We used a machine-learned model to estimate what the named method would give for every value below; these are not calculations or measurements. Some random noise has been added.

Evaluating the binding energy (positive if they attract) (between neutral defects) for the In-N pair (In_{La}–N_{O}) in A-La2O3 with ML-DFT-HSE06 gives about 0.4 eV.
According to ML-DFT-HSE06, the binding energy (positive if they attract) (between neutral defects) for palladium at the silicon position complexed with a carbon vacancy in 3C-carborundum equals 4.6 eV.
For the F-Te pair (F_i–Te_O) in monoclinic zirconium oxide, the ML-DFT-HSE06 association energy for neutral defects (> 0 is attractive) is about 1.67 eV.
For the complex binding energy for neutral defects (isolated defects minus complex) of the complex formed by a Mn substitutional on Si and a Pd substitutional on Zr in zircon (ZrSiO4), ML-DFT-HSE06 yields about 2.1 eV.
[ML-DFT-HSE06] The complex binding energy (positive if bound) for neutral defects for a bismuth-on-oxygen substitution paired with an interstitial molybdenum atom in zircon (ZrSiO<sub>4</sub>) is 3.9 eV.
